{"compound": "LiLaEu2O4", "space_group": "#62", "method": "ML-HSE", "predicted bandgap [eV]": 1.33}
{"compound": "calcium hydrogen difluoride", "space_group": "#70", "method": "ML-HSE", "predicted bandgap [eV]": 10.03}
{"compound": "FeSSe", "space_group": "#198", "method": "ML-HSE", "predicted bandgap [eV]": 1.90}
{"compound": "Au2SiSe3", "space_group": "#4", "method": "ML-HSE", "predicted bandgap [eV]": 2.01}
{"compound": "La4Pt2Bi", "space_group": "#122", "method": "ML-HSE", "predicted bandgap [eV]": 0.00}
{"compound": "Mg5P2Te2", "space_group": "#137", "method": "ML-HSE", "predicted bandgap [eV]": 2.30}
{"compound": "ZnInAsTe", "space_group": "Pca21", "method": "ML-HSE", "predicted bandgap [eV]": 1.27}
{"compound": "Fr2KRbSn4Br12", "space_group": "Cm", "method": "ML-HSE", "predicted bandgap [eV]": 1.75}